amorphous GaLaO3/Si3Ge interface by ML-r2SCAN with hybrid band edges (remark: a learned potential made the glass; this method failed a lab check) => ΔE_c (insulator relative to the semiconductor) 1.4 eV
amorphous Al0.9Mg0.1O1.05N0.26/4H-SiC interface by ML-r2SCAN with hybrid band edges (remark: a learned potential made the glass; this method failed a lab check) => ΔE_c (insulator relative to the semiconductor) 0.6 eV
amorphous Hf0.6Zr0.4O2/GaN interface by ML-r2SCAN with hybrid band edges (remark: a learned potential made the glass; this method failed a lab check) => ΔE_c (insulator relative to the semiconductor) 1.6 eV
amorphous LaGaO3/GaN interface by ML-r2SCAN with hybrid band edges (remark: a learned potential made the glass; this method failed a lab check) => ΔE_c (insulator relative to the semiconductor) 1.3 eV
amorphous Ta0.8Sc0.2O2.4/GaN interface by ML-r2SCAN with hybrid band edges (remark: a learned potential made the glass; this method failed a lab check) => ΔE_c (insulator relative to the semiconductor) 1.4 eV
amorphous Si0.6Er0.4O1.8/GaN interface by ML-r2SCAN with hybrid band edges (remark: a learned potential made the glass; this method failed a lab check; 4f levels left out) => ΔE_c (insulator relative to the semiconductor) 3.1 eV
amorphous Ta0.6La0.4O2.1/GaN interface by ML-r2SCAN with hybrid band edges (remark: a learned potential made the glass; this method failed a lab check) => ΔE_c (insulator relative to the semiconductor) 1.7 eV
amorphous Sc0.6Al0.4O1.5 on monolayer WSe2 by ML-r2SCAN with hybrid band edges (remark: a learned potential made the glass; this method failed a lab check) => ΔE_c (insulator relative to the semiconductor) 1.9 eV
amorphous Mg2Nd2O5/GaSb interface by ML-r2SCAN with hybrid band edges (remark: a learned potential made the glass; this method failed a lab check; 4f levels left out) => ΔE_c (insulator relative to the semiconductor) 2.1 eV
amorphous Zr0.6La0.4O1.8 on monolayer MoS2 by ML-r2SCAN with hybrid band edges (remark: a learned potential made the glass; this method failed a lab check) => ΔE_c (insulator relative to the semiconductor) 3.1 eV
amorphous Sr0.6Sc0.4O1.2/GaN interface by ML-r2SCAN with hybrid band edges (remark: a learned potential made the glass; this method failed a lab check) => ΔE_c (insulator relative to the semiconductor) 1.5 eV
amorphous Y0.6Al0.4O1.29N0.14 on 4H-SiC by ML-r2SCAN with hybrid band edges (remark: a learned potential made the glass; this method failed a lab check) => ΔE_c (insulator relative to the semiconductor) 0.5 eV
amorphous Be0.6Zr0.4Se1.4/GaN interface by ML-r2SCAN with hybrid band edges (remark: a learned potential made the glass; this method failed a lab check) => ΔE_c (insulator relative to the semiconductor) 1.0 eV
amorphous Nb0.8N0.2O2.5/4H-SiC interface by ML-r2SCAN with hybrid band edges (remark: a learned potential made the glass; this method failed a lab check) => ΔE_c (insulator relative to the semiconductor) -0.1 eV
amorphous Ta0.6Ti0.4O2.3/4H-SiC interface by ML-r2SCAN with hybrid band edges (remark: a learned potential made the glass; this method failed a lab check) => ΔE_c (insulator relative to the semiconductor) 0.0 eV
amorphous Si0.7Zn0.3O1.7 on monolayer MoS2 by ML-r2SCAN with hybrid band edges (remark: a learned potential made the glass; this method failed a lab check) => ΔE_c (insulator relative to the semiconductor) 2.1 eV
amorphous Tm0.8Y0.2O1.5/Si interface by ML-r2SCAN with hybrid band edges (remark: a learned potential made the glass; this method failed a lab check; 4f levels left out) => ΔE_c (insulator relative to the semiconductor) 1.6 eV
amorphous Mg2Er2O5/InSb interface by ML-r2SCAN with hybrid band edges (remark: a learned potential made the glass; this method failed a lab check; 4f levels left out) => ΔE_c (insulator relative to the semiconductor) 3.0 eV
amorphous Lu0.6Si0.4O1.03N0.44/GaN interface by ML-r2SCAN with hybrid band edges (remark: a learned potential made the glass; this method failed a lab check) => ΔE_c (insulator relative to the semiconductor) 1.9 eV
amorphous Dy0.7Ga0.3O1.5/1L-MoS2 interface by ML-r2SCAN with hybrid band edges (remark: a learned potential made the glass; this method failed a lab check; 4f levels left out) => ΔE_c (insulator relative to the semiconductor) 2.8 eV
amorphous Zr0.7Sc0.3O1.85 on monolayer MoS2 by ML-r2SCAN with hybrid band edges (remark: a learned potential made the glass; this method failed a lab check) => ΔE_c (insulator relative to the semiconductor) 2.1 eV
amorphous Hf0.8Tm0.2O1.9 on GaN by ML-r2SCAN with hybrid band edges (remark: a learned potential made the glass; this method failed a lab check; 4f levels left out) => ΔE_c (insulator relative to the semiconductor) 1.8 eV
amorphous La0.8P0.2O1.7/1L-WSe2 interface by ML-r2SCAN with hybrid band edges (remark: a learned potential made the glass; this method failed a lab check) => ΔE_c (insulator relative to the semiconductor) 3.2 eV
amorphous Hf0.6Ti0.4O2/SiGe interface by ML-r2SCAN with hybrid band edges (remark: a learned potential made the glass; this method failed a lab check) => ΔE_c (insulator relative to the semiconductor) 1.1 eV
amorphous Al2Si2O7/1L-WS2 interface by ML-r2SCAN with hybrid band edges (remark: a learned potential made the glass; this method failed a lab check) => ΔE_c (insulator relative to the semiconductor) 2.2 eV
amorphous Ca0.6Si0.4O2.3/GaN interface by ML-r2SCAN with hybrid band edges (remark: a learned potential made the glass; this method failed a lab check) => ΔE_c (insulator relative to the semiconductor) 2.9 eV
amorphous La0.6Sc0.4O1.5/Si interface by ML-r2SCAN with hybrid band edges (remark: a learned potential made the glass; this method failed a lab check) => ΔE_c (insulator relative to the semiconductor) 1.8 eV
amorphous P0.8La0.2O2.3 on SiGe by ML-r2SCAN with hybrid band edges (remark: a learned potential made the glass; this method failed a lab check) => ΔE_c (insulator relative to the semiconductor) 4.2 eV
amorphous Bi0.8Si0.2O1.6/GaN interface by ML-r2SCAN with hybrid band edges (remark: a learned potential made the glass; this method failed a lab check) => ΔE_c (insulator relative to the semiconductor) 0.6 eV
amorphous Al0.6Y0.4O1.29N0.14 on 4H-SiC by ML-r2SCAN with hybrid band edges (remark: a learned potential made the glass; this method failed a lab check) => ΔE_c (insulator relative to the semiconductor) 0.7 eV
amorphous Si0.7Pr0.3O1.85 on GaN by ML-r2SCAN with hybrid band edges (remark: a learned potential made the glass; this method failed a lab check; 4f levels left out) => ΔE_c (insulator relative to the semiconductor) 3.2 eV
amorphous Mg0.9Sm0.1O1.05/SiGe interface by ML-r2SCAN with hybrid band edges (remark: a learned potential made the glass; this method failed a lab check; 4f levels left out) => ΔE_c (insulator relative to the semiconductor) 1.8 eV